Surrogate-model predictions

* P6/mmm LaGa2(0001) on R-3m MgB9N(0001): estimated r2SCAN+rVV10 (remark: this method failed a lab check: work of separation) ideal work of separation 2.24 J m-2
* CoPt (100) on a NiB (010) substrate: estimated r2SCAN+rVV10 ideal work of separation 3.57 J m-2
* Y4C5 (010) on an ErNiSb (110) substrate: estimated r2SCAN+rVV10 (remark: this method failed a lab check: work of separation) ideal work of separation 2.36 J m-2
* TiAlN2 (110) [rock salt (100)] on a Ta (110) substrate: estimated r2SCAN+rVV10 ideal work of separation 2.69 J m-2
* Li (110) on β-gallia-structured Al2O3 (100): estimated r2SCAN+rVV10 (remark: this method failed a lab check: a work of adhesion's change between two substrates) ideal work of separation 0.9 J m-2
* Pm-3m ZrRu(100) on I4/mcm Zr2Si(001): estimated r2SCAN+rVV10 ideal work of separation 5.39 J m-2
* Ba2OTe (001) on an AgYTe2 (001) substrate: estimated r2SCAN+rVV10 ideal work of separation 0.51 J m-2
* TiB (001) on a CuCrO2 (1-102) substrate: estimated r2SCAN+rVV10 (remark: this method failed a lab check: work of separation) ideal work of separation 3.26 J m-2
* Ti8C5 (01-15) on a Cu2GeTe3 (010) substrate: estimated r2SCAN+rVV10 ideal work of separation 2.34 J m-2
* trigonal Si3N4 (10-10) on a PrScO3 (100) substrate: estimated r2SCAN+rVV10 ideal work of separation 3.11 J m-2
* NdZn (110) on a TiSi (210) substrate: estimated r2SCAN+rVV10 ideal work of separation 2.21 J m-2
* Cu2HgSiTe4 (001) on a Ba2In2O5 (100) substrate: estimated r2SCAN+rVV10 ideal work of separation 2.04 J m-2
* Y2C (0001) on a PtF4 (010) substrate: estimated r2SCAN+rVV10 (remark: this method failed a lab check: work of separation) ideal work of separation 7.56 J m-2
* Cmcm TiSi2(001) on Fm-3m Ag(110): estimated r2SCAN+rVV10 ideal work of separation 1.93 J m-2
* V3S (100) on a MgSb2O6 (100) substrate: estimated r2SCAN+rVV10 (remark: this method failed a lab check: work of separation) ideal work of separation 4.08 J m-2
* Be (10-10) on a CaTiSiO5 (100) substrate: estimated r2SCAN+rVV10 (remark: this method failed a lab check: work of separation) ideal work of separation 1.28 J m-2
* Cu2SiSe3 (010) on a SrNb2O6 (010) substrate: estimated r2SCAN+rVV10 ideal work of separation 0.74 J m-2
* Fm-3m NdS(100) on I4/mcm Ta2B(001): estimated r2SCAN+rVV10 ideal work of separation 2.41 J m-2
* TaSb2 (20-1) on a PbS (110) substrate: estimated r2SCAN+rVV10 (remark: this method failed a lab check: work of separation) ideal work of separation 0.57 J m-2
* LaB6 (111) on an Au (100) substrate: estimated r2SCAN+rVV10 ideal work of separation 1.88 J m-2
* AlB2-type YSi2 (10-10) on a CaZrO3 (001) substrate: estimated r2SCAN+rVV10 (remark: this method failed a lab check: work of separation) ideal work of separation 1.07 J m-2
* Pnma LaScO3(100) on P-4m2 HgCdTe2(100) [zincblende (110)]: estimated r2SCAN+rVV10 ideal work of separation 0.49 J m-2
* Fd-3m LuRh2(111) on Pm-3m TiIr3(100): estimated r2SCAN+rVV10 ideal work of separation 5.01 J m-2
* Pb(111) on Zr-ended CaZrO3(010) (orthorhombic perovskite structure): estimated r2SCAN+rVV10 (remark: this method failed a lab check: a work of adhesion's change between two substrates) ideal work of separation 0.58 J m-2
* Rh2P (100) on a cubic CdSe (100) substrate: estimated r2SCAN+rVV10 (remark: this method failed a lab check: work of separation) ideal work of separation 2.56 J m-2
* P213 CoSi(100) on I-4 Ni3P(100): estimated r2SCAN+rVV10 ideal work of separation 3.61 J m-2
* VN (100) on a Pd3Sn (111) substrate: estimated r2SCAN+rVV10 ideal work of separation 1.63 J m-2
* Pt (111) on W2C (111): estimated r2SCAN+rVV10 (remark: this method has passed no lab check, and failed one on pairs that react) ideal work of separation 4.32 J m-2
* PtIn2 (111) on a BeF2 (10-10) substrate: estimated r2SCAN+rVV10 (remark: this method failed a lab check: work of separation) ideal work of separation 0.44 J m-2
* ScAl3 (111) on a B (10-11) substrate: estimated r2SCAN+rVV10 (remark: this method failed a lab check: work of separation) ideal work of separation 3.13 J m-2
* Sc5Ge3 (0001) on a TaSi2 (0001) substrate: estimated r2SCAN+rVV10 ideal work of separation 3.05 J m-2
* Fm-3m Ca(100) on P63/mmc Pt2B(0001): estimated r2SCAN+rVV10 ideal work of separation 2.94 J m-2